Machine-learning estimates, not calculations

Crystal & Functional & Remark & Work per unit area to separate the interface into two free surfaces [J m⁻²] \\
\hline
Cu(111) [Fm$\bar{3}$m] deposited on ZnSe(110) [F$\bar{4}$3m] & estimated r²SCAN+rVV10 & this method failed a lab check: work of separation & 1.1 \\